The following values are all machine-learning estimates of the named functional's results, rather than calculations or measurements. Some random noise has been added.

The surrogate r2SCAN+rVV10 functional places the work of separation after relaxation for Y(0001) on anti-CdI2-type Ta2C(01-11) with a sheet density of 1.3e15 S atoms per cm² between them (remark: this method has passed no lab check, and failed one on pairs that react) at 1.79 J/m2.
The surrogate HSE06 prediction for the neutral-pair binding energy of the Co interstitial and Cu at an interstitial site side by side in SiGe (F-43m) is 0.84 eV.
We report the surrogate HSE06 complex binding energy (sum of the two neutral formation energies minus that of the neutral pair) for an interstitial Fe atom and the Au_Ge substitutional defect in adjacent positions in the Ge lattice as 1.1 eV.
With the surrogate HSE06 functional, the defect-pair binding energy for the Re_Si substitutional defect with a single Cd atom replacing Si as its nearest neighbour in silicon (remark: all defects neutral) works out to 0.68 eV.
Q: What is the surrogate r2SCAN interface segregation energy for a single Na interstitial at the boundary between Si(110) and a film of Re (remark: an idealized interface)? A: -1.97 eV.
